Properties predicted by machine learning for possibly hypothetical materials (not calculations):

ML-HSE06 run on MgMoO4 [P2/c] finished: static εr = 15
ML-r2SCAN run on triclinic Cs3Cr2Si2Se9S3 [P-1] finished: static εr = 7